Estimates, from a fitted model

# ML-estimated c lattice parameter [Angstrom]; ML-estimated heat of formation [eV atom⁻¹]; ML-estimated volume per atom [Å³ per atom]; ML-estimated characteristic Debye temperature [kelvin]
CsNdSe2 [R-3m] 25.3 -1.99 34.0 200
RbFCl2 [R-3m] 12.8 -1.50 26.2 160
KRb2SiF6 [I4/mmm] 10.3 -3.24 17.19 250
AlNi2O5Sr [P4/mmm] 8.8 -2.23 10.93 450
NaRb2I3 [R-3] 11.4 -1.62 43.9 120
Sr3Na0.95Li0.05IrO6 [R-3c] 12.4 -2.37 14.01 350
Li3WO4Cl [P4/nmm] 4.84 -2.32 13.75 330
Li14Cr2N8S [P-3] 7.0 -0.77 10.17 630
BaBSiH [P3m1] 4.93 -0.45 17.31 400
Ta2Ge0.5As0.5Au [P6_3/mmc] 10.0 -0.26 17.09 240
Cs2Sb6Ge3Te14 [P-3m1] 20.2 -0.28 33.4 160
Mg6Sm2Ge3 [P-62m] 5.1 -0.49 22.1 380
Cu2.1Zn1.02Ge0.77Sn0.02Si0.18Se4 [I-4] 11.0 -0.46 21.6 270
SnBi2Pt [P6_3/mmc] 8.9 -0.32 26.1 150
La3W(BrO2)3 [P63/m] 5.8 -3.03 17.15 290
CaRuF6 [R-3] 14.0 -2.79 15.03 250
Cu0.92Mn0.08LaO2.012 [R-3m] 18.8 -2.57 17.26 290
Cs2MoF6 [I4_1/amd] 8.6 -2.93 19.90 180
La2VPO8 [I41/a] 11.3 -3.25 13.32 420
SrCa2Sb2 [P-3m1] 8.2 -1.17 35.6 220
MnNd6Pd2 [P-62m] 5.9 -0.40 27.6 160
GeO2Zn [R-3m] 12.6 -1.58 14.29 340
TiGe3Al7 [R-3c] 10.2 -0.24 16.96 420
GdCuP2 [P4/nmm] 10.1 -0.95 17.37 310